Compound & Space group & System & Functional & Remark & Result \\
\hline
Sr$_{4}$IrO$_{6}$ & R$\bar{3}$c, rhombohedral & Sr vacancy hopping, path: the easiest & ML-r²SCAN on a learned potential's paths & - & E$_{mig}$ 1.35 eV \\
zirconium monoarsenide on top of beryllium telluride (110) & - & - & ML-r²SCAN & - & γ$_{int}$ 0.60 J m-2 \\
AlSi$_{3}$N$_{5}$ & Pm, monoclinic & - & ML-r²SCAN & - & predicted band gap 3.24 eV \\
double-layer NiTe & - & - & ML-r²SCAN+rVV10 & this method failed a lab check & ideal work of separation 0.607 J m-2 \\
K0.5Ag0.5NbO3/LaGa0.75In0.25O3 on BaHf0.5Ti0.5O3(001) & - & - & an ML model of a dielectric-dependent hybrid + spin-orbit coupling & this method failed a lab check & valence band lineup (first layer measured from the second layer) 0.43 eV \\
amorphous Hf69Ta27Zr4 oxide & - & - & ML-r²SCAN & a learned potential made the glass & ε$_{s}$ 19.3 \\
MnNb$_{8}$Mo$_{3}$O$_{32}$ & P1, triclinic & at 300 K & ML-r²SCAN & - & lattice thermal conductivity without isotope scattering 2.81 W m-1 K-1 \\
Mg$_{2}$Nb$_{3}$Zn$_{4}$N$_{9}$ & Pmn2$_{1}$, orthorhombic & Be substituting for Mg, in the growth that favours it most & ML-r²SCAN with HSE06 band edges & further charges may be stable & formation energy ΔE$_{f}$ with the Fermi level at the center of the bandgap 1.03 eV \\
glassy Ba–Sb–Te (59 at.% Ba, 16 at.% Sb and 25 at.% Te) & - & - & ML-r²SCAN with HSE06's shift & a learned potential made the glass; this method failed a lab check & predicted optical gap E$_{opt}$ from Tauc extrapolation 1.93 eV \\
Rb$_{2}$AgScF$_{6}$ & Fm$\bar{3}$m, cubic & - & ML-r²SCAN & - & CBM effective mass 0.58 mₑ \\
glassy titanium aluminum magnesium oxide (Al/(Ti+Al+Mg) = 0.43, Mg/(Ti+Al+Mg) = 0.14) & - & - & ML-r²SCAN+rVV10 & a learned potential made the glass & mass density 3.52 g/cc \\
MnNi$_{6}$Mo$_{2}$Ru$_{3}$ & C2/m, monoclinic & - & ML-GGA-PBEsol & - & formation energy per atom -0.01 eV per atom \\
Ge2Si4As & P-3m1 & - & ML-HSE06 with spin-orbit coupling & - & predicted band gap 0.68 eV \\
Eu$_{2}$OPb & P4/mmm, tetragonal & - & ML-r²SCAN & - & formation energy per atom -1.82 eV per atom \\
NiGaO2 & I-42d & (110) surface & ML-r²SCAN & - & ionization energy 4.73 eV \\
bcc Ru & - & single zirconium impurity atom & ML-r²SCAN & - & enthalpy of dissolution of the solute from its elemental form -0.91 eV \\
single-layer MoSSe (Se side down) supported on rhodium(100) & - & - & ML-r²SCAN+rVV10 & - & unrelaxed work of separation W$_{sep}$ 1.57 J m-2 \\
(001) MgAl surface & Pmma, orthorhombic & - & ML-r²SCAN & - & vacuum work function 3.88 eV \\
Ge$_{0.9375}$Sn$_{0.0625}$/tin, (001) orientation, at the in-plane lattice constant of Ge & - & - & ML-HSE06 + spin-orbit coupling & this method failed a lab check & conduction band lineup (second layer measured from the first layer) 0.07 eV \\
Pnma Na2S5(110) on Pm-3m ScF3(110), fit 2 & - & - & ML-r²SCAN+rVV10 & this method failed a lab check & work of separation W$_{sep}$ 0.56 J m-2 \\
K$_{3}$Rb$_{3}$MnBr$_{8}$ & R$\bar{3}$m, rhombohedral & - & ML-r²SCAN+U+rVV10 & - & m$_{h}$ 9.8 mₑ \\
Fddd titanium digermanide (001)/I4/mmm Ba$_{2}$ZrO$_{4}$(001) & - & - & ML-r²SCAN+rVV10 with HSE06 band edges & this method failed a lab check & Schottky barrier height for electrons 0.82 eV \\
YHBr2 & R3m & - & ML-r²SCAN+rVV10 & - & m$_{h}$ 1.35 mₑ \\
In2BAsSe6 & P21 & - & ML-r²SCAN & - & m$_{h}$ 1.66 mₑ \\
CaNi$_{3}$Sb$_{6}$O$_{19}$ & Pm, monoclinic & - & ML-r²SCAN & without LO-TO splitting & ω$_{max}$(Γ) 802 cm⁻¹ \\
V$_{3}$Ni$_{2}$PO$_{12}$ & Cc, monoclinic & - & ML-PBEsol+U & - & high-frequency dielectric constant 4.70 \\
β-Al0.5In0.25Ga1.25O3/β-AlIn0.5Ga0.5O3 on β-Al0.25In0.25Ga1.5O3(010) & - & - & an ML model of a dielectric-dependent hybrid + spin-orbit coupling & this method failed a lab check & conduction band lineup (second layer measured from the first layer) -0.16 eV \\
(100) B1 HoN surface & - & from the bulk band edges & ML-HSE & 4f levels left out & ionization energy 3.79 eV \\
film of Fm$\bar{3}$m zirconia(111) on P$\bar{3}$m1 tantalum hemicarbide (10$\bar{1}$0) & - & - & ML-r²SCAN+rVV10 & this method failed a lab check & work of separation W$_{sep}$ 2.68 J m-2 \\
Cr$_{3}$Si$_{5}$B & Pmmm, orthorhombic & - & ML-GGA-PBEsol & - & intrinsic resistivity at 300 K 34.8 μΩ·cm \\
Fr2CoBr4 & I4/mmm & - & ML-r²SCAN+rVV10 & - & m$_{h}$ 3.22 mₑ \\
(11$\bar{1}$) InSnSiSb surface & Pm, monoclinic & - & ML-r²SCAN+rVV10 & - & surface energy 0.72 J m-2 \\